Machine-learning estimates, not calculations

Calculations on P6/mmm NbAu2(11-20) on P63/mmc WSe2(0001) with surrogate r²SCAN+rVV10 (remark: this method failed a lab check: work of separation) yield a work of separation of 1.09 J/m².

With surrogate r²SCAN+rVV10, we obtain for I4/mmm OsAl2(110) on P63mc BeO(10-10) a work of separation of 1.63 J/m².

With surrogate r²SCAN+rVV10, we obtain for the tetragonal TiGa3 (001)/rhombohedral SrCN2 (11-20) interface (remark: this method failed a lab check: work of separation) a work of separation of 0.99 J/m².

Calculations on the tetragonal Hf5Te4 (110)/tetragonal MnGa (001) interface with surrogate r²SCAN+rVV10 yield a work of separation of 1.88 J/m².

With surrogate r²SCAN+rVV10, we obtain for the hexagonal ZrNi3 (10-10)/cubic LaMg (110) interface a work of separation of 3.29 J/m².

With surrogate r²SCAN+rVV10, we obtain for the HfO2 (100) (Pca2_1)/monoclinic TaON (100) interface a work of separation of 3.2 J/m².

With surrogate r²SCAN+rVV10, we obtain for the cubic VRh3 (100)/monoclinic TaSb2 (001) interface a work of separation of 4.44 J/m².

With surrogate r²SCAN+rVV10, we obtain for the tetragonal MnPt (110)/tetragonal GeO2 (110) interface (remark: this method failed a lab check: work of separation) a work of separation of 1.31 J/m².

With surrogate r²SCAN+rVV10, we obtain for Im-3m Ta(110) on P-3m1 CaCd2Sb2(01-11) (remark: this method failed a lab check: work of separation) a work of separation of 2.21 J/m².

With surrogate r²SCAN+rVV10, we obtain for the hexagonal MgB2 (0001)/cubic BeTe (111)B interface (remark: this method failed a lab check: work of separation) a work of separation of 1.49 J/m².

Calculations on Pnma Cr3C(010) on Fddd TiGe2(001) with surrogate r²SCAN+rVV10 yield a work of separation of 4.89 J/m².

With surrogate r²SCAN+rVV10, we obtain for MgWO4 (−111) (wolframite structure) with a Ca (001) overlayer (remark: this method failed a lab check: a work of adhesion's change between two substrates) a work of separation of 1.64 J/m².

With surrogate r²SCAN+rVV10, we obtain for the orthorhombic HfGe2 (010)/cubic HfB12 (100) interface a work of separation of 3.51 J/m².

With surrogate r²SCAN+rVV10, we obtain for the tetragonal Cr5B3 (001)/orthorhombic Cr3C2 (001) interface a work of separation of 6.4 J/m².

Calculations on the tetragonal Ta2Si (101)/tetragonal CuBSe2 (101) interface with surrogate r²SCAN+rVV10 (remark: this method failed a lab check: work of separation) yield a work of separation of 2.39 J/m².

With surrogate r²SCAN+rVV10, we obtain for the rhombohedral NiS (10-11)/cubic Ni (100) interface a work of separation of 3.05 J/m².

With surrogate r²SCAN+rVV10, we obtain for the monoclinic TiO (20-1)/cubic LiTl (100) interface a work of separation of 1.27 J/m².

With surrogate r²SCAN+rVV10, we obtain for Pm-3m CoGa(111) on P-62m Pd2Ge(10-10) a work of separation of 3.54 J/m².

With surrogate r²SCAN+rVV10, we obtain for the orthorhombic WP2 (010)/cubic InSb (100) interface (remark: this method failed a lab check: work of separation) a work of separation of 0.89 J/m².

Calculations on Pm-3m TiRe(100) on Fm-3m NbN(100) with surrogate r²SCAN+rVV10 yield a work of separation of 6.7 J/m².

Calculations on the cubic YPd3 (100)/cubic CaS (100) interface with surrogate r²SCAN+rVV10 (remark: this method failed a lab check: work of separation) yield a work of separation of 1.59 J/m².

Calculations on the monoclinic MoO2 (10-1)/rhombohedral NaRhO2 (0001) interface with surrogate r²SCAN+rVV10 (remark: this method failed a lab check: work of separation) yield a work of separation of 1.26 J/m².

Calculations on the orthorhombic ZrGe2 (021)/cubic LiZn (111) interface with surrogate r²SCAN+rVV10 yield a work of separation of 1.52 J/m².

Calculations on the orthorhombic Co2Si (001)/orthorhombic Cu2SnTe3 (010) interface with surrogate r²SCAN+rVV10 yield a work of separation of 2.1 J/m².